According to ML-r²SCAN, amorphous magnesium germanium oxynitride (Ge/(Mg+Ge) = 0.39, N/(N+O) = 0.18) (remark: a learned potential made the glass) has a predicted energy gap including band tails of 2.9 eV.

At the ML-r2SCANh level, As3 Cd1 P1 Sn2 Zn1 in P1, no. 1 (remark: without LO-TO splitting) shows a maximum zone-center phonon frequency (no LO-TO splitting) of 320 cm-1.